The following values are all machine-learning estimates of the named functional's results, rather than calculations or measurements. Some random noise has been added.

For the relaxed work of separation (impurity left on the energetically preferred surface) of the titanium nitride (001)-on-palladium silicide (11-21) (Fe2P type) interface carrying a sheet density of 5.6e14 sulfur atoms per cm² (remark: not checked against measurements), surrogate r2SCAN yields about 0.6 J m-2.
For a system consisting of the platinum (001)/strontium molybdate (112) (scheelite type) boundary decorated with an amount of sulfur equivalent to 0.62 ML (remark: not checked against measurements), the surrogate r2SCAN separation energy per unit area (after relaxation, impurity kept on the side that minimizes the energy) is about 0.1 J m-2.
The surrogate r2SCAN impurity-modified work of separation for the iridium (111)/Sr-terminated strontium hafnate (010) (orthorhombic perovskite type) junction incorporating fluorine at an areal density of 3.0 nm^-2 (remark: not checked against measurements) is 0.7 J m-2.
For ruthenium (0001) in contact with magnesium oxide (110) (rock salt type) across an interface containing 0.45 ML of zirconium (remark: not checked against measurements), surrogate r2SCAN gives the impurity-modified work of separation as about 2.59 J m-2.
Next is titanium aluminide (101) bonded to hafnium oxide (-111) (baddeleyite structure) with 1.4e15 atoms/cm² of sulfur in between (remark: this method failed a lab check: a work of adhesion's change between two substrates), where surrogate r²SCAN+rVV10 puts the work of separation (relaxed, with the impurity staying on whichever surface gives the lower energy) at about 0.20 J m-2.
Surrogate r2SCAN predicts the relaxed separation work for nickel (001) in contact with yttrium orthosilicate (001) (X2 oxyorthosilicate type) across an interface containing 1.2e15 zirconium atoms per square centimetre (remark: not checked against measurements) to be 1.9 J m-2.
Density functional theory with surrogate r²SCAN+rVV10 puts the relaxed separation work (lower of the values for leaving the impurity on the film or on the substrate) for iron (110)/molybdenum monoboride (112) (α-MoB type) with nitrogen at a dose of 6.1e14 cm^-2 between film and substrate (remark: this method has passed no lab check, and failed one on pairs that react) at 3.0 J m-2.
If you need the interfacial work of separation (both surfaces relaxed, impurity retained by the one that binds it more strongly) for strontium fluoride (111) (fluorite type) covered first with fluorine impurities at 6.1e14 cm⁻² and then with chromium (110) (remark: this method failed a lab check: a work of adhesion's change between two substrates), surrogate r²SCAN+rVV10 gives 0.52 J m-2.
Note that the surrogate r2SCAN relaxed interfacial work of separation for a layer of ruthenium aluminide (110) on a substrate of W-terminated tungsten carbide (0001) (tungsten carbide type) with carbon at a dose of 4.8e14 cm^-2 sandwiched between them (remark: not checked against measurements) is 4.60 J m-2.
As for nickel monoaluminide (110) deposited over 5.2 atoms/nm² of hydrogen on niobium nitride (001) (rock salt type) (remark: this method has passed no lab check, and failed one on pairs that react), the work of separation with surrogate r²SCAN+rVV10 comes out at 1.4 J m-2.
Checked the surrogate r2SCAN relaxed work of separation (impurity left on the energetically preferred surface) for an overlayer of ruthenium (0001) on lithium aluminate (100) (γ-LiAlO2 type) with chlorine at an areal density of 9.4 nm^-2 at the buried interface (remark: not checked against measurements) and got 0.1 J m-2.
This section concerns the antimony (0001)/ruthenium diboride (110) (ruthenium diboride type) interface after the addition of fluorine at an areal density of 6.8 nm^-2 (remark: this method has passed no lab check, and failed one on pairs that react), whose interfacial work of separation in surrogate r²SCAN+rVV10 is 0.53 J m-2.
System: nickel monoaluminide (110) on vanadium carbide (001) (rock salt type) with 7.8 atoms/nm² of fluorine between them (remark: not checked against measurements); functional: surrogate r2SCAN; relaxed film-substrate work of separation: 0.4 J m-2.
Using surrogate r²SCAN+rVV10, we find that the separation energy per unit area (after relaxation, impurity kept on the side that minimizes the energy) for V-terminated trivanadium silicide (001) (A15 type) covered first with nitrogen at 1/2 monolayer coverage and then with tungsten (110) (remark: this method has passed no lab check, and failed one on pairs that react) is about 4.3 J m-2.
For the tin (100)/molybdenum monoboride (110) (α-MoB type) interface after the addition of an amount of nitrogen equivalent to 0.83 ML (remark: not checked against measurements), the relaxed separation work (lower of the values for leaving the impurity on the film or on the substrate) expected from surrogate r2SCAN is 0.5 J m-2.
In the surrogate r2SCAN description of the niobium (110)-on-tantalum hemicarbide (0001) (anti-CdI2 type) interface carrying 4.2 chlorine atoms per square nanometre (remark: not checked against measurements), the separation energy per unit area (after relaxation, impurity kept on the side that minimizes the energy) is 1.7 J m-2.
The table lists the surrogate r²SCAN+rVV10 relaxed work of adhesion for CuAu (101) on tantalum hemicarbide (01-11) (anti-CdI2 type) with 1.3e15 chlorine atoms per square centimetre trapped beneath the film (remark: this method has passed no lab check, and failed one on pairs that react) as about 1.6 J m-2.
